Machine-learning estimates, not calculations

P63/mmc Pt2B(10-10) on Fm-3m TiN(100); surrogate r2SCAN+rVV10; work of interfacial separation 2.1 J/m²